## Rh<sub>3</sub>Se<sub>8</sub> in contact with 4H-SiC (000-1)
ML-r2SCAN with HSE06 band edges results
remark: this method failed a lab check
barrier height Φ<sub>Bn</sub>: 1.80 eV

## Bi (space group No. 166), As as a dilute alloying solute
ML-r2SCAN+rVV10 results
impurity solution energy relative to its pure element: 0.29 eV

## B<sub>2</sub>HfTa (space group No. 63)
ML-DFT (r2SCAN) results
shear modulus μ: 200 GPa

## ordered Sc<sub>0.75</sub>In<sub>0.25</sub>N (space group No. 65), point defect N<sub>In</sub>
ML-hybrid DFT (HSE06) results
remark: further charges may be stable
ε(0/1+) − E<sub>v</sub>: 0.66 eV

## amorphous Nb<sub>0.51</sub>Te<sub>0.49</sub>O<sub>2.255</sub>
ML-DFT (r2SCAN) results
remark: a learned potential made the glass
static relative permittivity ε<sub>r</sub>: 26.2

## MgSb<sub>3</sub>Sn<sub>2</sub>Sr<sub>3</sub> (space group No. 12)
ML-r2SCAN+rVV10 results
bulk modulus B<sub>0</sub>: 36.8 GPa

## AlO<sub>16</sub>Sc<sub>3</sub>Ta<sub>4</sub> (space group No. 2)
ML-r2SCAN+rVV10, quasi-harmonic to first order results
r2SCAN-calculated average linear thermal expansivity at T = 300 K: 5.2 ×10⁻⁶ K⁻¹

## Cmc21 BaZnF4(010) on Fd-3m Si(100)
ML-r2SCAN+rVV10 with HSE06 band edges results
E<sub>v</sub>(BaZnF<sub>4</sub>) - E<sub>v</sub>(Si): -5.27 eV

## (210) NbO<sub>2</sub> surface (space group No. 14), from the bulk band edges
ML-DFT (r2SCAN) results
ionization energy: 4.48 eV

## (20-1) Ac<sub>5</sub>Nb<sub>2</sub>O<sub>12</sub> surface (space group No. 12)
ML-r2SCAN+U results
ionization energy: 3.08 eV

## amorphous Sc<sub>0.39</sub>Ti<sub>0.34</sub>Y<sub>0.27</sub>O<sub>1.67</sub>
ML-hybrid DFT (HSE06) results
remark: a learned potential made the glass
predicted bandgap with tail states: 4.46 eV

## amorphous Ge<sub>19</sub>S<sub>23</sub>Te<sub>58</sub>
ML-r2SCAN with HSE06's shift results
remark: a learned potential made the glass; this method failed a lab check
predicted Tauc-plot optical bandgap: 0.78 eV